Machine-learning estimates, not calculations

Formula & Case & Method & Remark & Result \\
\hline
monoclinic HfO2 & first-neighbour pair formed by one F atom in place of a host O atom and the Nb-on-Hf substitution & ML-estimated HSE06 & shallow levels aren't counted & +2/+1 level relative to the VBM 3.39 eV \\
β-SiC & nearest-neighbor pair of interstitial fluorine and arsenic on the silicon site & ML-estimated HSE06 & shallow levels aren't counted & +2/0 thermodynamic level (from VBM) 0.36 eV \\